Estimates, from a fitted model

# ML-estimated band gap [eV]; ML-estimated θ_D [K]
YbGdTe3 (space group Cmcm): 0.71, 170
Ti0.88Mg0.12O2: 3.16, 690
KTe2Yb: 1.63, 160
Cs2AgBiBr5.88I0.12: 2.16, 140
GeBi2Te3.3S0.7: 0.33, 160
ZnIn2Se3.27Te0.73: 1.71, 200
BiSbSe2S: 0.71, 180
Ba2NiS3: 1.04, 260
NaTa2AsSe10: 1.31, 170
As2C3O8: 4.91, 260
K4Fe3Te3Mo5O26: 2.23, 300
EuCa0.05Mg1.95Bi2 (space group P-3m1): 0.28, 200
Na8SiS6 (space group Pmn21): 3.41, 310
HgZn1.2Cd0.8Te3: 0.96, 170
BaNdSm2CrO7: 2.89, 410
Al3AgSb2Te2: 1.43, 220
NiSe0.03S0.97O4: 4.29, 540
Cu1.8Ag0.2ZnSnS4: 1.49, 300
K2PtGe4Br2N4: 2.41, 260
Rb2ZrTa3Se9 (space group P1): 0.53, 150
Zn0.2Ga0.8Sb0.9Te0.1: 0.79, 260
ZnSe0.66Te0.34: 2.30, 260
SrTl2Se4: 1.24, 150
Cs3Bi1.07Sb0.93Br9: 2.39, 130